ML-r2SCAN+rVV10 predicts that C$_{10}$H$_{15}$Hf$_3$O$_5$ (P2$_1$) has a distance to the next conduction band of 0.00 eV.
ML-r2SCAN gives BaSnGe2O7 (C2) a distance to the next conduction band of 3.04 eV.
ML-r2SCAN predicts that Sb2PRh3Se6S (Pca21) has a distance to the next conduction band of 0.03 eV.
ML-r2SCAN gives B1 F1 Mg1 O2 (Pbca) a distance to the next conduction band of 0.95 eV.
ML-r2SCAN+rVV10 predicts that KNa2VO4 (I-42m) has a distance to the next conduction band of 0.29 eV.
ML-r2SCAN gives As2 Ba1 K2 Li2 Ni1 S2 (Pmma) a distance to the next conduction band of 0.14 eV.
ML-r2SCAN+rVV10 predicts that Sb1 Se3 Si1 (R$\bar{3}$) has a distance to the next conduction band of 0.71 eV.
ML-r2SCAN+rVV10 predicts that N1 Tb3 Te3 (P2$_1$/c) has a distance to the next conduction band of 0.00 eV.